Machine-learning estimates, not calculations

| Crystal | Symmetry | System | Functional | Remark | Result |
|---|---|---|---|---|---|
| monoclinic ZrO2 | - | rhenium in place of one zirconium atom next to sulfur replacing an oxygen atom | ML-HSE06 | shallow levels aren't counted | E(+7/+5) − E_VBM 0.9 eV |
| β-Si3N4 | P63/m | La on Si's site next to Li on Si's site | ML-HSE06 | shallow levels aren't counted | transition level above valence band (-3/-4) 3.69 eV |
| cubic Y2O3 | Ia-3 | Ga_Y-Ge_Y complex | ML-HSE06 | shallow levels aren't counted | E(-1/-2) − E_VBM 5.06 eV |
| In0.5Ga0.5As, with In and Ga in alternate (001) planes (the real alloy is mostly random) | - | As on the In site paired with Ta replacing a Ga atom | estimated HSE06 | shallow levels aren't counted | thermodynamic charge transition level (+2/+1) from the valence band 0.4 eV |
| hafnon (HfSiO4) | - | K on Hf's site next to interstitial N | estimated HSE06 | shallow levels aren't counted | transition level above valence band (-1/-2) 3.06 eV |
| MgO | Fm-3m | Ga at a site normally held by Mg paired with Mn substituting for Mg at nearest-neighbour distance | ML-estimated HSE06 | shallow levels aren't counted | transition level above valence band (+1/0) 5.21 eV |
| monoclinic HfO2 | - | Li interstitial defect paired with a vanadium interstitial defect | estimated HSE06 | shallow levels aren't counted | transition level ε(+3/+2) measured from the VBM 3.01 eV |
| 2H-MoS2 | P63/mmc | Hf_Mo-O_i complex | ML-estimated HSE06 | shallow levels aren't counted | transition level above valence band (0/-1) 0.33 eV |
| diamond | - | nearest-neighbor pair of a Sc_C substitution and barium substituting for carbon | ML-predicted HSE06 | shallow levels aren't counted | +1/0 thermodynamic level (from VBM) 1.37 eV |
| wurtzite ZnO | - | N_O-O_Zn pair | ML-HSE06 | shallow levels aren't counted | transition level above valence band (0/-1) 2.11 eV |
| α-Al2O3 | R-3c | nearest-neighbour pair of the Al monovacancy and an empty Al lattice site | ML-HSE06 | shallow levels aren't counted | -1/-2 ionization level above the VBM 1.82 eV |
| Hf0.5Zr0.5O2 in hafnia's polar orthorhombic form, with Hf and Zr in alternate (001) planes | - | B_Zr substitutional defect in the first coordination shell of a single Ba atom replacing Zr | ML-predicted HSE06 | shallow levels aren't counted | -1/-3 thermodynamic level (from VBM) 2.12 eV |
| wurtzite AlN | P63mc | As at a site normally held by N directly beside Hf occupying one Al site | ML-HSE06 | shallow levels aren't counted | position of the +4/+3 level above the VBM 0.14 eV |
| wurtzite GaN | P63mc | vacant N site beside Mg at a Ga site | ML-estimated HSE06 | shallow levels aren't counted | ε(+2/0) referenced to the valence band edge 0.77 eV |
| zinc-blende ZnSe | - | F on the Se sublattice directly beside one H atom in an interstitial position | ML-HSE06 | shallow levels aren't counted | thermodynamic charge transition level (+2/0) from the valence band 1.06 eV |
| β-SiC | - | fluorine on the carbon site paired with a zinc atom occupying a carbon site | surrogate HSE06 | shallow levels aren't counted | +1/0 charge-state transition energy above the VBM 1.61 eV |
| crystalline InGaZnO4, with Ga and Zn ordered in rows | - | Mg_Ga-P_In complex | ML-HSE06 | shallow levels aren't counted | thermodynamic +2/+1 level above the valence band 0.01 eV |
| bulk 2H-WSe2 | - | complex of carbon replacing a selenium atom and rhenium on the tungsten site | ML-HSE06 | shallow levels aren't counted | 0/-1 charge-state transition energy above the VBM 0.78 eV |
| silicon | - | Lu on the Si site paired with a Zn_Si substitution | estimated HSE06 | shallow levels aren't counted | E(0/-1) − E_VBM 0.53 eV |
| zinc-blende AlAs | - | single Ga atom replacing As directly beside a single Fe interstitial | ML-predicted HSE06 | shallow levels aren't counted | 0/-1 level, VBM-referenced 1.38 eV |
| bixbyite In2O3 | Ia-3 | Be on In's site next to Ge on In's site | surrogate HSE06 | shallow levels aren't counted | +1/0 level, VBM-referenced 0.96 eV |
| β-Ga2O3 | - | Ge_Ga substitutional defect as a nearest neighbour of Ni at an interstitial site | estimated HSE06 | shallow levels aren't counted | +2/+1 level relative to the VBM 2.77 eV |
| rhombohedral perovskite LaAlO3 | - | Cd at a site normally held by La paired with one Hf atom in place of a host La atom at nearest-neighbour distance | estimated HSE06 | shallow levels aren't counted | +2/+1 level, VBM-referenced 0.25 eV |
| rutile TiO2 | - | Mg_Ti-Zr_Ti complex | estimated HSE06 | shallow levels aren't counted | 0/-2 thermodynamic level (from VBM) 0.46 eV |
| quartz-type GeO2 | - | C_O-V_O pair | ML-predicted HSE06 | shallow levels aren't counted | transition level for +4/+2 relative to the VBM 1.16 eV |
| zinc-blende GaAs | - | molybdenum at a gallium site paired with a missing arsenic atom | estimated HSE06 | shallow levels aren't counted | +2/+1 level, VBM-referenced 0.17 eV |
| SiGe, ordered as zinc blende (the real alloy is random) | - | Nb on the Ge sublattice immediately neighbouring As substituting for Si | ML-estimated HSE06 | shallow levels aren't counted | ε(+1/0) referenced to the valence band edge 0.61 eV |
| cubic CaF2 | - | Lu on Ca's site next to S on F's site | estimated HSE06 | shallow levels aren't counted | location of ε(+4/+2) above the valence band edge 1.96 eV |
| wurtzite BeO | P63mc | Nb_Be-S_O pair | ML-predicted HSE06 | shallow levels aren't counted | transition level above valence band (-2/-3) 8.9 eV |
| α-quartz SiO2 | - | Ag on Si's site next to interstitial H | ML-predicted HSE06 | shallow levels aren't counted | energy of the -2/-4 transition above the valence band top 7.77 eV |
| cubic boron arsenide | - | vanadium interstitial complexed with an indium atom occupying a boron lattice site | ML-estimated hybrid DFT (HSE06) | shallow levels aren't counted | transition level above valence band (+1/0) 1.4 eV |
| zinc-blende CdTe | - | Fe on Cd's site next to Na on Cd's site | surrogate HSE06 | shallow levels aren't counted | ε(0/-1) referenced to the valence band edge 0.35 eV |